Rough figures, taken from calculations and perturbed at random

With approximate HSE06, we obtain for Be on Ga's site next to Zn on Ga's site in beta-Ga2O3 in C2/m (remark: the host may rearrange around Be_Ga–Zn_Ga(+2)) a pairing energy (positive if bound) for (Be_Ga-Zn_Ga)⁺² formed from Be_Ga⁺¹ + Zn_Ga⁺¹ of 0.44 eV.

With approximate HSE06, we obtain for C_Si-Mg_Si in quartz (silicon(IV) oxide) in P3₂21, #154 (remark: C_Si–Mg_Si can rearrange into a lower defect) a pairing energy (positive if bound) for (C_Si-Mg_Si)⁻¹ formed from C_Si⁰ + Mg_Si⁻¹ of 1.25 eV.

Calculations on interstitial Co (Coᵢ) diffusion in zinc-blende boron nitride (singly positive, unpaired electrons: 2) with approximate r²SCAN yield an energy barrier for three-dimensional migration of 0.95 eV.

Calculations on the Ba_Hf defect in baddeleyite-type hafnium(IV) oxide with approximate HSE06 (remark: the host may rearrange around Ba_Hf(0)) yield a transition level (0/-2) above E_v of 1.72 eV.

Calculations on K_Sn-Y_Sn in alpha-tin(II) oxide with approximate HSE06 yield a pairing energy (positive if bound) for (K_Sn-Y_Sn)⁰ formed from K_Sn⁻¹ + Y_Sn⁺¹ of 0.46 eV.

Calculations on V_O-Hᵢ in sinoite (disilicon dinitride oxide) with approximate HSE06 (remark: the host may rearrange around v_O–H_i(-3); at or just beyond a band edge in HSE06) yield a triple acceptor level (-2/-3) above E_v of 6.89 eV.

Calculations on Ga on Si's site next to interstitial C in 4H-SiC in P63mc with approximate HSE06 yield a pairing energy (positive if bound) for (Ga_Si-Cᵢ)⁻¹ formed from Ga_Si⁻¹ + Cᵢ⁰ of -0.02 eV.

With approximate HSE06, we obtain for Mg_Cu-Na_Cu in cuprite (red copper oxide) (remark: the host may rearrange around Mg_Cu–Na_Cu(0)) a pairing energy (positive if bound) for neutral pair from neutral constituents of 0.19 eV.

With approximate HSE06, we obtain for Si_Al-V_Al in α-aluminum(III) oxide (remark: Si_Al–v_Al can rearrange into a lower defect; v_Al can rearrange into a lower defect) a pairing energy (positive if bound) for (Si_Al-V_Al)⁻¹ formed from Si_Al⁺¹ + V_Al⁻² of 1.34 eV.

With approximate HSE06, we obtain for Al_Mg-F_O in magnesium monoxide a transition level (+2/0) above E_v of 5.23 eV.

With approximate HSE06, we obtain for Be on Ga's site next to a vacancy of Ga in zinc-blende GaSb in F-43m (remark: Be_Ga–v_Ga(-1) may not be converged) a pairing energy (positive if bound) for (Be_Ga-V_Ga)⁻¹ formed from Be_Ga⁻¹ + V_Ga⁻¹ + h⁺ of 0.53 eV.

With approximate HSE06, we obtain for In_Si-N_Si in elemental silicon a pairing energy (positive if bound) for neutral pair from neutral constituents of 1.91 eV.

Calculations on interstitial Ta (Taᵢ) diffusion in aluminium nitride (doubly positive, unpaired electrons: 1) with approximate r²SCAN yield a migration energy in the (0 0 1) plane of 1.09 eV.

With approximate HSE06, we obtain for F on O's site next to P on Ge's site in α-quartz GeO2 in P3121 (remark: F_O–P_Ge(0) has rearranged away from the named sites) a pairing energy (positive if bound) for neutral pair from neutral constituents of 2.06 eV.

With approximate HSE06, we obtain for S on C's site next to a vacancy of C in C in Fd-3m a pairing energy (positive if bound) for (S_C-V_C)⁻¹ formed from S_C⁰ + V_C⁻¹ of 8.94 eV.

Calculations on F_O-N_O in bixbyite diindium trioxide with approximate HSE06 yield a pairing energy (positive if bound) for (F_O-N_O)⁺³ formed from F_O⁺¹ + N_O⁺² of -0.31 eV.